Machine-learning estimates, not calculations

Compound & Functional & Remark & Work of separation [J/m²] \\
\hline
R-3c LaCuO3(10-14) on P42/mnm TaO2(100) & ML-predicted r2SCAN+rVV10 & - & 3.11 \\
rhombohedral CsICl2 (01-12) on orthorhombic ZrGeTe4 (010) & ML-predicted r2SCAN+rVV10 & - & 0.19 \\
hexagonal LaCu2 (10-11) on hexagonal WC (10-11) & ML-predicted r2SCAN+rVV10 & - & 3.09 \\
hexagonal Ru (10-10) on tetragonal TlInTe2 (110) & ML-predicted r2SCAN+rVV10 & this method failed a lab check: work of separation & 2.52 \\
cubic LaZn (100) on tetragonal Mo2B (001) & ML-predicted r2SCAN+rVV10 & - & 3.84 \\
Rh (111)/zinc blende-type SiC (110) interface & ML-predicted r2SCAN+rVV10 & this method failed its lab check & 4.02 \\
rhombohedral PtCoO2 (0001) on hexagonal ScTe (10-13) & ML-predicted r2SCAN+rVV10 & - & 4.42 \\
cubic PbTe (110) on orthorhombic CaPtO3 (110) & ML-predicted r2SCAN+rVV10 & - & 1.13 \\
Fm-3m Au(111) on I4/mmm Pa(101) & ML-predicted r2SCAN+rVV10 & - & 3.51 \\
cubic Rh2P (110) on cubic CoSi (110) & ML-predicted r2SCAN+rVV10 & - & 2.95 \\
P-6m2 ZrTe(10-10) on I-42d CuInTe2(110) & ML-predicted r2SCAN+rVV10 & this method failed a lab check: work of separation & 0.24 \\
P63mc BeO(11-20) on P212121 GeF2(011) & ML-predicted r2SCAN+rVV10 & - & 0.79 \\